A fitted model's guesses for real and hypothetical materials.

When Cr2ZrO5 (C2/c) is calculated with ML-DFT-HSE06, the maximum on-site magnetic moment is 2.44 Bohr magnetons.